These calculated values have been blurred a little, so none is exact.

For the ΔΦBn for substitutional S on Si site 2, coordinated by 5 Ti and 1 Si, on the film side of the interface between Si and amorphous Ti₀.₅₀Si₀.₅₀ (wide sample 8), the approximate r2SCAN (VASP, relaxed) value is about -0.1 eV.
In the case of the Sb-for-As or Sb-for-P substitution at the heterointerface of In₀.₅Al₀.₅As on (001)-oriented InP (1.43 × 10¹⁴ atoms per square centimeter), the interface segregation energy with respect to a bulk-like site in InP from approximate HSE06 is -0.05 eV.
For the junction between GaSb and In₀.₅Ga₀.₅As₀.₆₂₅Sb₀.₃₇₅ (substrate: GaSb(001)), approximate HSE06 + SOC gives the CBO (second layer relative to the first layer) as about -0.30 eV.
For the binding energy of the complex (neutral defects, positive means attraction) for a pair made of Hf-site Y and a Li interstitial defect in monoclinic hafnium oxide (P2₁/c, monoclinic), the approximate HSE06 value is about 5.49 eV.
In this work, the VBO (bottom layer relative to the top layer) for a bilayer with MoSi₂N₄ on top of PtTeS (remark: this method failed a lab check: barrier for holes) at the approximate r2SCAN+rVV10 with HSE06 band edges level is -0.3 eV.
The approximate HSE06 + SOC prediction for the VBO (first layer relative to the second layer) of the junction between GaAs and In₀.₁₈₇₅Ga₀.₈₁₂₅As₀.₄₃₇₅P₀.₅₆₂₅ (substrate: GaAs(001)) is about 0.36 eV.
